# Neural-network predictions for materials that may not exist

C₁₁H₈Br₂ in P2₁
functional: ML-r2SCAN+rVV10
ΔH_f: 0.04 eV/atom

CuBeGaSe₃ in Cm, point defect Tl_Ga, growth conditions giving the lowest defect formation energy
functional: ML-r2SCAN with HSE06 band edges
remark: further charges may be stable
formation energy (E_F = E_g/2): 0.60 eV

PdSb/ZnO(0001̄) interface
functional: ML-r²SCAN
interface energy per unit area: 1.21 J/m^2

RbFe₃Se₂ in P3̄m1
functional: ML-r2SCAN and r2SCAN+rVV10
static dielectric constant ε_0: 12.9

BaCs₇O₃ in P3m1
functional: ML-r2SCAN+rVV10
ΔH_f: -1.16 eV/atom

LiZrSnBr₇ in Pmna
functional: ML-PBE0
ΔH_f: -1.35 eV/atom

CrB₃₁N₃₂ in Imm2, point defect Hᵢ
functional: ML-r2SCAN with HSE06 band edges
remark: further charges may be stable
(+/0) charge transition level above the VBM: 2.12 eV

stack with a mixed oxide of cesium (50%) and vanadium (50%) between amorphous SiO₂ and amorphous HfO₂
functional: ML-r²SCAN
remark: a learned potential made the glass; this method failed a lab check; the HfO2 is largely crystalline
threshold voltage shift ΔV_th: -1.273 V

Mg₂Ge₅N₈ (103) in P2₁/m
functional: ML-PBEsol
ionization energy: 4.78 eV

HfOsAg in P3m1
functional: ML-r²SCAN
plasma frequency: 4.29 eV

Cu3CaF8 in Pmma
functional: ML-r²SCAN
hole mass: 12.6 mₑ

Sn3SbAs in P-3m1
functional: ML-r2SCAN+rVV10
bulk modulus B_0: 45.5 GPa